Surrogate-model predictions

I4/mcm Mo$_2$B (101) grown on Fm$\bar{3}$m Al (100)
functional: surrogate r2SCAN+rVV10
separation work: 4.3 J m-2

Pnma CaZrO$_3$ (010) grown on Cmcm BaZnOS (010)
functional: surrogate r2SCAN+rVV10
separation work: 0.7 J m-2

Pbam Bi$_2$Al$_4$O$_9$ (010) grown on P4$_2$/mnm SnO$_2$ (100)
functional: surrogate r2SCAN+rVV10
separation work: 0.6 J m-2

Fm$\bar{3}$m Pd (100) grown on Pnnm CuSe$_2$ (001)
functional: surrogate r2SCAN+rVV10
separation work: 2.6 J m-2

Fm$\bar{3}$m NdTe (100) grown on P4/mmm Ba$_2$Nb$_5$O$_9$ (001)
functional: surrogate r2SCAN+rVV10
separation work: 1.2 J m-2

Pm$\bar{3}$m NdCd (110) grown on Fd$\bar{3}$m YIr$_2$ (100)
functional: surrogate r2SCAN+rVV10
separation work: 3.1 J m-2

P4/mmm MnPt (101) grown on P4/mmm BaNb$_4$O$_6$ (001)
functional: surrogate r2SCAN+rVV10
separation work: 1.7 J m-2

Pmmn Ag3Sn(021) on Pm-3m RuAl(110)
functional: surrogate r2SCAN+rVV10
separation work: 2.7 J m-2

Fd$\bar{3}$m LaMg$_2$ (100) grown on F$\bar{4}$3m TbNiSb (110)
functional: surrogate r2SCAN+rVV10
remark: this method failed a lab check: work of separation
separation work: 2 J m-2

P$\bar{3}$m1 SiTe$_2$ (01$\bar{1}$1) grown on Cmcm ScSi (010)
functional: surrogate r2SCAN+rVV10
separation work: 1.8 J m-2

Fm$\bar{3}$m LiCl (100) grown on I4$_1$/a BaMoO$_4$ (001)
functional: surrogate r2SCAN+rVV10
separation work: 0.4 J m-2

Imm2 Cu$_2$GeTe$_3$ (010) grown on Pm$\bar{3}$m LaPd$_3$ (100)
functional: surrogate r2SCAN+rVV10
separation work: 1.9 J m-2

P$\bar{3}$m1 Ta$_2$C (0001) grown on Pnma PdGe (011)
functional: surrogate r2SCAN+rVV10
separation work: 3.5 J m-2

Pm-3m SrTl(100) on F-43m InSb(100)
functional: surrogate r2SCAN+rVV10
remark: this method failed a lab check: work of separation
separation work: 1.4 J m-2

P2$_1$/m TaSe$_3$ (10$\bar{1}$) grown on I4$_1$/amd Sn (110)
functional: surrogate r2SCAN+rVV10
separation work: 0.4 J m-2

Pm$\bar{3}$m NbIr$_3$ (111) grown on Pmmn RuB$_2$ (001)
functional: surrogate r2SCAN+rVV10
separation work: 4.3 J m-2